| crystal | method | remark | electron barrier from the first layer into the second [eV] |
|---|---|---|---|
| GaSb<sub>0.625</sub>As<sub>0.375</sub>/AlSb heterojunction, pseudomorphic on InP(001) | ML-HSE06+SOC | this method failed a lab check | 0.3 |
| GaSb/In<sub>0.125</sub>Al<sub>0.875</sub>As<sub>0.4375</sub>Sb<sub>0.5625</sub> heterojunction, pseudomorphic on In<sub>0.375</sub>Ga<sub>0.625</sub>Sb(001) | ML-HSE06+SOC | this method failed a lab check | 0.3 |
| In<sub>0.5</sub>Ga<sub>0.5</sub>As<sub>0.9375</sub>Sb<sub>0.0625</sub>/Cd<sub>0.5</sub>Hg<sub>0.5</sub>Se heterojunction, pseudomorphic on Zn<sub>0.125</sub>Cd<sub>0.875</sub>Se(001) | ML-HSE06+SOC | this method failed a lab check | -0.4 |
| Zn<sub>0.3125</sub>Cd<sub>0.125</sub>Mg<sub>0.5625</sub>S<sub>0.4375</sub>Se<sub>0.5625</sub>/Hg<sub>0.375</sub>Mg<sub>0.625</sub>S<sub>0.4375</sub>Se<sub>0.5625</sub> heterojunction, pseudomorphic on InP(001) | ML-HSE06+SOC | this method failed a lab check | -0.8 |
| Hg<sub>0.6875</sub>Zn<sub>0.1875</sub>Cd<sub>0.125</sub>S<sub>0.0625</sub>Te<sub>0.9375</sub>/Mg<sub>0.5</sub>Cd<sub>0.5</sub>Te heterojunction, pseudomorphic on CdTe(110) | ML-HSE06+SOC | this method failed a lab check | 1.3 |
| GaAs0.5Sb0.5/Hg0.3125Zn0.6875S0.6875Se0.3125 on GaAs(110) | ML-HSE06+SOC | this method failed a lab check | -0.5 |
| In<sub>0.625</sub>Al<sub>0.1875</sub>Ga<sub>0.1875</sub>As/Al<sub>0.5625</sub>In<sub>0.4375</sub>As heterojunction, pseudomorphic on InP(001) | ML-HSE06+SOC | this method failed a lab check | 0.5 |
| AlAs0.875Sb0.125/In0.6875Ga0.3125P on Ge(110) | ML-HSE06+SOC | this method failed a lab check | 0.0 |